According to ML-r2SCAN, the tetragonal ZnGa2ZrN4(110) surface (I-42m) has an E_surf of 1.73 J m⁻².

According to ML-r2SCAN, orthorhombic MnPd4Pt (Cmmm) has an electrical resistivity at 300 K of 10.7 μΩ cm.

According to ML-r2SCAN with HSE06 band edges, the point defect Ge_Ta in tetragonal ZrTaSiBO8 (I-4m2) (under the most favorable growth conditions for the defect) (remark: further charges may be stable) has a defect formation energy at mid-gap of 0.76 eV.

According to ML-r2SCAN+rVV10, 73.4SrO–26.6In2O3 glass (mol%) (remark: a learned potential made the glass) has a formation energy of -2.42 eV atom⁻¹.

According to ML-HSE06, orthorhombic K4Ni(P2O7)F2 (Imma) has a high-frequency dielectric constant of 2.30.

At the ML-r2SCAN level, orthorhombic Bi24Ta2O41 (P222) shows a static dielectric constant κ of 59.7.

At the ML-HSE06 level, the point defect N_Te in cubic GeTe3O8 (Ia-3) (remark: further charges may be stable) shows an acceptor ionization energy (0/-) of 1.71 eV.

According to ML-r2SCAN+rVV10, Ge40Sb16Se25Te19 glass (remark: a learned potential made the glass) has a modulus of elasticity in tension of 30.1 GPa.

According to ML-HSE06, the (010) surface of Sb2CoO3(SO4) (Pbcm) (from the bulk band edges) has an ionization potential of 7.04 eV.

At the ML-HSE06 with spin–orbit coupling level, Zn0.625Cd0.375Se/Zn0.4375Cd0.3125Mg0.25Se on InP(001) (remark: this method failed a lab check) shows a conduction band discontinuity ΔEc (positive if higher in Zn0.4375Cd0.3125Mg0.25Se) of 0.16 eV.

At the ML-r2SCAN level, tetragonal La2Au3CdAl4 (P-4m2) shows a B0 of 95 GPa.

According to ML-r2SCAN+rVV10, rhombohedral Mg3Cd4Ga2Se2S8 (R-3c) has a G of 19.2 GPa.

At the ML-r2SCAN+rVV10 level, the point defect V_Si[0] in tetragonal ZrSiS (P4/nmm) (Si-rich regime) shows a formation enthalpy of 1.87 eV.

According to ML-HSE06, the orthorhombic Ca3V2H2O5(105) surface (Immm) (from the bulk band edges) has an ionization potential of 4.31 eV.

At the ML-r2SCAN level, rhombohedral CdGa4As4O (R3m) shows a high-frequency dielectric constant of 10.6.

At the ML-r2SCAN+rVV10 level, I-42m Cu2CdSnTe4(001) on I-4 ZnGa2Te4(100) (remark: this method failed a lab check) shows an ideal work of separation (W_sep) of 0.27 J m⁻².

At the ML-r2SCAN level, the tetragonal Mg2CrH8(102) surface (I-42m) shows an E_surf of 0.46 J m⁻².

According to ML-r2SCAN+rVV10 with HSE06 band edges, Ia-3 Y2O3(110) grown on P3121 Se(10-10) has a valence band discontinuity ΔEv (positive if higher in Y2O3) of -1.84 eV.

At the ML-PBEsol level, orthorhombic TaVRu (Amm2) shows an estimated band gap of 0.00 eV.

At the ML model of the study of adsorption in HSE06 (starting from r2SCAN's structures) level, the (0001) surface of SrPtBi (P-6m2) shows a HSE06 adsorption energy of S of -1.70 eV.

According to ML-r2SCAN+D4, the triclinic VTe2I2(121) surface (P-1) has an E_surf of 0.17 J m⁻².

At the ML-r2SCAN with HSE06 band edges level, the Pt5Ga3/ZnO(000-1) metal-semiconductor junction (remark: this method failed a lab check) shows a ΦBn of 0.09 eV.

At the ML-r2SCAN, quasi-harmonic to first order level, Sc5Co4Al (C2/m) shows a direction-averaged linear expansion coefficient αL(300 K) computed with the r2SCAN functional of 10.7 ppm/K.

According to ML-r2SCAN, the orthorhombic WCoB(021) surface (Pnma) has a work function of 4.74 eV.